Estimated by a model fitted to DFT

Formula & Space group & Case & Functional & Result \\
\hline
4H-SiC & P63mc & B on C's site next to Cl on Si's site & ML-predicted HSE06 & binding energy Eb ((B_C-Cl_Si)′′ from B_C′ + Cl_Si′, energy cost of separating the pair) 0.72 eV \\
diamond cubic Si & Fd-3m & interstitial Fe next to interstitial Li & ML-predicted HSE06 & binding energy Eb (n-type limit, EF = Ec, energy cost of separating the pair) 0.17 eV \\
Si2N2O & Cmc21 & As on Si's site next to Ga on O's site & ML-HSE06 & binding energy Eb ((As_Si-Ga_O)^• from As_Si^• + Ga_O^×, energy cost of separating the pair) 1.73 eV \\
Ge (germanium) & - & Co interstitial defect adjacent to Sb on a lattice site (Co_i–Sb_Ge) & ML-estimated HSE06 & binding energy Eb ((Sb_Ge-Co_i)^•• from Sb_Ge^• + Co_i^•, energy cost of separating the pair) -0.35 eV \\
monoclinic gallium oxide & - & N substitutional on O adjacent to an Ag substitutional on Ga (NO–AgGa) & estimated HSE06 & binding energy Eb (n-type limit, EF = Ec, energy cost of separating the pair) -1.08 eV \\
ordered Hf0.5Zr0.5O2 & Pc & Cr interstitial defect adjacent to a Ge substitutional on Zr (Cr_i–Ge_Zr), an ordered alloy & ML-HSE06 & binding energy Eb (neutral pair from neutral constituents, energy cost of separating the pair) 0.84 eV \\
ZnO (zinc oxide) & - & Li interstitial defect adjacent to an As substitutional on Zn (Li_i–As_Zn) & estimated HSE06 & binding energy Eb ((As_Zn-Li_i)^•••• from As_Zn^••• + Li_i^•, energy cost of separating the pair) -1.4 eV \\
alpha-Al2O3 & R-3c & Ca on Al's site next to Re on Al's site & estimated HSE06 & binding energy Eb ((Ca_Al-Re_Al)^• from Ca_Al′ + Re_Al^••, energy cost of separating the pair) 1.07 eV \\
bixbyite indium oxide & - & Zr substitutional on In adjacent to a S substitutional on O (ZrIn–SO) & ML-estimated HSE06 & binding energy Eb ((S_O-Zr_In)^••• from S_O^•• + Zr_In^•, energy cost of separating the pair) -0.81 eV \\
rutile titanium dioxide & P4_2/mnm & vanadium interstitial defect adjacent to a Br substitutional on O & ML-HSE06 & binding energy Eb ((Br_O-vanadium_i)^•••• from Br_O^• + vanadium_i^•••, energy cost of separating the pair) -0.02 eV \\
cubic diamond (carbon) & - & Pt on a lattice site adjacent to B on a lattice site (PtC–BC) & ML-HSE06 & binding energy Eb (EF = Ev + Eg/2, energy cost of separating the pair) 0.47 eV \\
GaN (gallium nitride) & - & F interstitial defect adjacent to an As substitutional on N (F_i–As_N) & ML-HSE06 & binding energy Eb ((As_N-F_i)^•• from As_N^• + F_i^•, energy cost of separating the pair) 1.42 eV \\
HfO2 (hafnium oxide) & Pca2_1 & P substitutional on O adjacent to a Mg substitutional on Hf (PO–MgHf) & estimated HSE06 & binding energy Eb ((Mg_Hf-P_O)^• from Mg_Hf′′ + P_O^•••, energy cost of separating the pair) 2.39 eV \\
alpha-quartz SiO2 & P3221 & Lu on Si's site next to interstitial O & ML-estimated HSE06 & binding energy Eb ((Lu_Si-O_i)′ from Lu_Si′ + O_i^×, energy cost of separating the pair) 0.76 eV \\
CaF2 (calcium fluoride) & Fm-3m & Li substitutional on Ca adjacent to an Al substitutional on Ca (LiCa–AlCa) & ML-estimated HSE06 & binding energy Eb ((Al_Ca-Li_Ca)^• from Al_Ca^• + Li_Ca^×, energy cost of separating the pair) 0.41 eV \\
InGaZnO4 (IGZO) & P2/m & Ti substitutional on Ga adjacent to an In antisite on the Ga site (TiGa–InGa), an ordered alloy & surrogate HSE06 & binding energy Eb (neutral pair from neutral constituents, energy cost of separating the pair) 0.04 eV \\